Surrogate-model predictions

{"compound": "monoclinic HfO2", "space_group": "P21/c", "system": "Nb on Hf's site next to interstitial Co", "method": "ML-estimated HSE06", "association energy (positive if bound) for Nb_Hf^{0} + Co_i^{0} ⇌ (Nb_Hf–Co_i)^{0} [eV]": 0.44}